| compound | space group | system | method | remark | result |
|---|---|---|---|---|---|
| Nb0.63In0.24Li0.13 amorphous alloy | - | - | ML-r2SCAN with HSE06's shift | a learned potential made the glass; this method failed a lab check | estimated band gap energy by the Tauc method 2.49 eV |
| MnPN | I4/mmm | - | ML-DFT (r2SCAN) | - | K_0 144 GPa |
| K2Ba7Al12O24Te | R3m | - | ML-DFT (r2SCAN) | - | formation energy -3.14 eV/atom |
| Cu3Au (111)/fluorite-structured SrF2 (110) | - | - | ML-r2SCAN+rVV10 | this method failed a lab check | interface separation energy 0.46 J/m^2 |
| Ca2SnO4 (010) [Pbam]/Sc2O2S (0001) [P63/mmc] heterojunction | - | - | ML-r2SCAN+rVV10 with HSE06 band edges | - | valence band lineup (film measured from the substrate) -1.73 eV |
| K3CuMg2Si2O8 | Pca21 | (010) surface | ML-DFT (r2SCAN) | - | specific surface energy 0.68 J/m^2 |
| Cu2SiS3 | Cc | substitutional P on the Si site (P_Si) | ML-hybrid DFT (HSE06) | further charges may be stable | (0/+1) level relative to the valence band maximum 0.67 eV |
| NdYSc2O6 | P42/nmc | - | ML-r2SCAN+rVV10 | - | isotropic average of the lattice thermal conductivity tensor at room temperature without isotopic disorder (phonon Boltzmann equation, r2SCAN meta-GGA) 2.84 W/mK |
| MgY on Cd2SeTe(001) | - | - | ML-DFT (r2SCAN) | - | specific interfacial energy -1.88 J/m^2 |
| Na3LiHf2O6 (20-1) surface | C2/m | - | ML-DFT (r2SCAN) | - | ionization potential 4.93 eV |
| SrHf(BO3)2 | R-3 | - | ML-PBE0 | - | static ε_r 10.9 |
| a-Ge0.09P0.1Se0.7S0.11 | - | - | an ML model of a learned potential | - | mass density (ρ) 3.73 g cm⁻³ |
| a-SiO2/a-HfO2 (oxide layer: 75% Nb + 25% Tm) | - | - | ML-DFT (r2SCAN) | a learned potential made the glass; this method failed a lab check; the HfO2 is largely crystalline | V_t shift -0.108 V |
| bilayer BiCrTe3 | - | - | ML-r2SCAN+rVV10 | this method failed a lab check | separation energy per unit area 0.314 J/m^2 |
| Gd3TaNbSe2N5 (10-1) surface | P1 | - | ML-DFT (r2SCAN) | - | specific surface energy 1.05 J/m^2 |
| Sc7Mn2Hg2O15 | R3m | - | ML-DFT (r2SCAN) | - | formation energy -3.01 eV/atom |
| Am2Th4H13 | Pmmm | - | ML-DFT (r2SCAN) | - | shear modulus G 42.9 GPa |
| Li6Pd | Cmcm | (010) surface | ML-RPBE | - | hydrogen adsorption energy calculated with the RPBE functional -0.45 eV |
| Mo3Si on H-terminated diamond(111) | - | - | ML-DFT (r2SCAN) | - | specific interfacial energy 1.48 J/m^2 |
| ZnS | R3m | substitutional Mn on the Zn site (Mn_Zn) | ML-hybrid DFT (HSE06) | further charges may be stable | (0/+1) level relative to the valence band maximum 0.01 eV |
| amorphous Si50Cu39B11 oxide | - | - | ML-r2SCAN with HSE06's shift | a learned potential made the glass; this method failed a lab check | estimated band gap energy by the Tauc method 4.46 eV |
| GeSi3 | P-4m2 | substitutional Al on the Ge site (Al_Ge) | ML-r2SCAN with HSE06 band edges | further charges may be stable | (-1/0) level relative to the valence band maximum 0.02 eV |
| K3Cr3RhO8 | R-3m | - | ML-hybrid DFT (HSE06) | - | estimated band-gap energy 1.90 eV |
| amorphous N95Sn5 oxide | - | - | ML-r2SCAN with HSE06's shift | a learned potential made the glass; this method failed a lab check | estimated band gap energy by the Tauc method 4.32 eV |
| a-Ta0.5Si0.46Hf0.04O2.25 | - | - | ML-r2SCAN+rVV10 | a learned potential made the glass | formation energy relative to the pure elements -3.01 eV/atom |
| interface between Hf5Ga3 and CdS (10-10) | - | - | ML-DFT (r2SCAN) | - | specific interfacial energy -0.68 J/m^2 |
| Sr2In2O5 | Ima2 | substitutional Sn on the In site (Sn_In) | ML-r2SCAN with HSE06 band edges | further charges may be stable | (0/+1) level relative to the valence band maximum 2.30 eV |
| SiC | P63mc | substitutional P on the Si site (P_Si) | an ML model of the study of a defect (r2SCAN, against HSE06's band edges) | further charges may be stable | E_f(defect) at E_F = (E_V + E_C)/2 for the most favorable chemical potentials 0.05 eV |
| Pt8Co2Zn | C2/m | neutral Pt vacancy, Pt-rich | ML-DFT (r2SCAN) | - | defect formation enthalpy ΔH_f 0.96 eV |
| a-Ge14Sb13Se73 | - | - | ML-r2SCAN with HSE06's shift | a learned potential made the glass; this method failed a lab check | estimated band gap energy by the Tauc method 1.49 eV |
| P63/mmc Ti(10-10) on P21/c LaVO4(001) | - | - | ML-r2SCAN+rVV10 | this method failed a lab check | work of separation per unit area 2.90 J/m^2 |
| Lu2NbVS8 | P63 | - | ML-DFT (r2SCAN) | - | K_0 33.6 GPa |